Machine-learning estimates, not calculations

With ML-HSE06, we obtain for Mg on Zr's site next to interstitial Cr in HfZrO4 (space group Pc) (an ordered alloy) (remark: shallow levels aren't counted) a (4-/3-) level relative to the valence band maximum of 5.53 eV.

With ML-HSE06, we obtain for the (Si_C + Mn_Si) complex in 4H-SiC (space group No. 186) (remark: shallow levels aren't counted) a (0/+) level relative to the valence band maximum of 1.39 eV.

With ML-estimated HSE06, we obtain for the (Y_Ga + Li_Ga) complex in hexagonal GaN (remark: shallow levels aren't counted) a (-/0) level relative to the valence band maximum of 0.7 eV.

Calculations on the (S_As + P_B) complex in cubic BAs with surrogate HSE06 (remark: shallow levels aren't counted) yield a (-/0) level relative to the valence band maximum of 1.68 eV.

Calculations on the (Y_B + P_N) complex in h-BN (space group No. 194) with ML-estimated HSE06 (remark: shallow levels aren't counted) yield a (+/2+) level relative to the valence band maximum of 1.09 eV.

Calculations on Au on Si's site next to interstitial Be in diamond cubic Si (space group Fd-3m) with ML-estimated HSE06 (remark: shallow levels aren't counted) yield a (0/+) level relative to the valence band maximum of 0.48 eV.

With estimated HSE06, we obtain for Br on O's site next to interstitial Ni in HfO2 (space group Pca21) (remark: shallow levels aren't counted) a (3-/-) level relative to the valence band maximum of 5.46 eV.

With ML-predicted HSE06, we obtain for O on S's site next to Ti on W's site in 2H-WS2 (space group P63/mmc) (remark: shallow levels aren't counted) a (2-/-) level relative to the valence band maximum of 0.71 eV.

Calculations on the (Coᵢ + B_Mg) complex in MgO (space group No. 225) with ML-predicted HSE06 (remark: shallow levels aren't counted) yield a (3+/4+) level relative to the valence band maximum of 0.92 eV.

Calculations on the (Mnᵢ + Clᵢ) complex in monoclinic ZrO₂ with ML-estimated HSE06 (remark: shallow levels aren't counted) yield a (-/0) level relative to the valence band maximum of 3.81 eV.

Calculations on the (Ti_Ga + Ti_Ga) complex in monoclinic Ga₂O₃ with ML-HSE06 (remark: shallow levels aren't counted) yield a (+/2+) level relative to the valence band maximum of 3.11 eV.

Calculations on the (S_C + Cd_C) complex in diamond (C) with ML-HSE06 (remark: shallow levels aren't counted) yield a (0/+) level relative to the valence band maximum of 1.25 eV.

With estimated HSE06, we obtain for the (Cᵢ + Ga_Si) complex in β-Si₃N₄ (remark: shallow levels aren't counted) a (-/0) level relative to the valence band maximum of 2.9 eV.

With estimated HSE06, we obtain for the (Cd_Si + Al_Si) complex in low quartz (SiO₂) (remark: shallow levels aren't counted) a (0/+) level relative to the valence band maximum of 0.58 eV.

With surrogate HSE06, we obtain for Ca on W's site next to N on Se's site in 2H-WSe2 (space group P63/mmc) (remark: shallow levels aren't counted) a (3-/2-) level relative to the valence band maximum of 1.21 eV.

With ML-estimated HSE06, we obtain for the (Na_Al + Mo_Al) complex in wurtzite AlN (space group No. 186) (remark: shallow levels aren't counted) a (+/2+) level relative to the valence band maximum of 0.36 eV.

Calculations on the (Vac_Sr + As_O) complex in antiferrodistortive SrTiO₃ with ML-estimated HSE06 (remark: shallow levels aren't counted) yield a (3-/-) level relative to the valence band maximum of 2.31 eV.

With ML-predicted HSE06, we obtain for C on O's site next to Lu on Al's site in alpha-Al2O3 (space group R-3c) (remark: shallow levels aren't counted) a (+/2+) level relative to the valence band maximum of 3.02 eV.

Calculations on the (Beᵢ + C_Si) complex in zinc-blende Si₀.₅Ge₀.₅ (an ordered alloy) with ML-predicted HSE06 (remark: shallow levels aren't counted) yield a (0/+) level relative to the valence band maximum of 0.2 eV.

With ML-HSE06, we obtain for the (Liᵢ + Be_Zn) complex in zinc-blende ZnS (space group No. 216) (remark: shallow levels aren't counted) a (-/+) level relative to the valence band maximum of 3.17 eV.

With ML-HSE06, we obtain for the (Nb_Ge + F_O) complex in hexagonal GeO₂ (remark: shallow levels aren't counted) a (0/2+) level relative to the valence band maximum of 3.2 eV.

With ML-estimated HSE06, we obtain for the (W_Zn + La_Zn) complex in zinc-blende ZnSe (space group No. 216) (remark: shallow levels aren't counted) a (0/+) level relative to the valence band maximum of 2.05 eV.

Calculations on the (Na_Y + B_Y) complex in cubic Y₂O₃ with surrogate HSE06 (remark: shallow levels aren't counted) yield a (-/0) level relative to the valence band maximum of 1.41 eV.

Calculations on the (Hᵢ + B_La) complex in A-type La₂O₃ with estimated HSE06 (remark: shallow levels aren't counted) yield a (2+/3+) level relative to the valence band maximum of 0.34 eV.